Estimated by a model fitted to DFT

cubic CdTe(111)B on top of tetragonal CdAs₂(100) by ML-r2SCAN+rVV10 => work per unit area to separate the interface into two free surfaces 0.81 J m⁻²
Pnma NiSi(001) on Ibam Ba2ZnAs2(110) by ML-r2SCAN+rVV10 (remark: this method failed a lab check: work of separation) => work per unit area to separate the interface into two free surfaces 1.29 J m⁻²
hexagonal Re(0001) on top of trigonal Te(10-10) by ML-r2SCAN+rVV10 (remark: this method failed a lab check: work of separation) => work per unit area to separate the interface into two free surfaces 2.55 J m⁻²
orthorhombic Ru₂Si(100) on top of α-Ti₃SiC₂(0001) by ML-r2SCAN+rVV10 => work per unit area to separate the interface into two free surfaces 5.52 J m⁻²
rhombohedral Bi₄Se₃(0001) on top of monoclinic Ir₄Si₅(10-1) by ML-r2SCAN+rVV10 => work per unit area to separate the interface into two free surfaces 1.08 J m⁻²
P42/mnm RuO2(101) on P-31m SrSb2O6(11-20) by ML-r2SCAN+rVV10 (remark: this method failed a lab check: work of separation) => work per unit area to separate the interface into two free surfaces 1.48 J m⁻²
P42/mnm IrO2(110) on P4/nmm AgLaOS(001) by ML-r2SCAN+rVV10 (remark: this method failed a lab check: work of separation) => work per unit area to separate the interface into two free surfaces 1.16 J m⁻²
cubic CoSi₂(110) on top of tetragonal Mo₃B₂(100) by ML-r2SCAN+rVV10 => work per unit area to separate the interface into two free surfaces 4.24 J m⁻²